compound; theory; remark; work of adhesion (W_ad) [J/m^2]
bilayer SrAsSe3; ML-r²SCAN+rVV10; this method failed a lab check; 0.272
bilayer CuTe; ML-r²SCAN+rVV10; this method failed a lab check; 0.344
bilayer V2AgSe4; ML-r²SCAN+rVV10; this method failed a lab check; 0.422
bilayer V3SeI7; ML-r²SCAN+rVV10; this method failed a lab check; 0.234
bilayer ZrTeS; ML-r²SCAN+rVV10; this method failed a lab check; 0.283
bilayer SbAsO₃; ML-r²SCAN+rVV10; this method failed a lab check; 0.358
bilayer LiPH₂O₂; ML-r²SCAN+rVV10; this method failed a lab check; 0.153
bilayer Nb₃Cl₈; ML-r²SCAN+rVV10; this method failed a lab check; 0.232
bilayer Nb₂CrS₆; ML-r²SCAN+rVV10; this method failed a lab check; 0.351
bilayer FeCoTe4; ML-r²SCAN+rVV10; this method failed a lab check; 0.566
bilayer Bi₂Se₃; ML-r²SCAN+rVV10; this method failed a lab check; 0.287
bilayer WNiCl5; ML-r²SCAN+rVV10; this method failed a lab check; 0.220
bilayer YI3; ML-r²SCAN+rVV10; this method failed a lab check; 0.171
bilayer MoO3; ML-r²SCAN+rVV10; this method failed a lab check; 0.381
bilayer HfSb₂S₇; ML-r²SCAN+rVV10; this method failed a lab check; 0.269
bilayer VRhTe₄; ML-r²SCAN+rVV10; this method failed a lab check; 0.417
bilayer Na₂IF(H₂O); ML-r²SCAN+rVV10; this method failed a lab check; 0.428
bilayer HgBi₂S₄; ML-r²SCAN+rVV10; this method failed a lab check; 0.501
bilayer CrTe₃; ML-r²SCAN+rVV10; this method failed a lab check; 0.417
bilayer CuC₂Se₂O₆H₆; ML-r²SCAN+rVV10; this method failed a lab check; 0.344
bilayer CuBiP2S6; ML-r²SCAN+rVV10; this method failed a lab check; 0.266
bilayer Ni3Ge2Te2; ML-r²SCAN+rVV10; this method failed a lab check; 0.440
bilayer Ni(OH)₂; ML-r²SCAN+rVV10; this method failed a lab check; 0.643
bilayer PtNbS₄; ML-r²SCAN+rVV10; this method failed a lab check; 0.353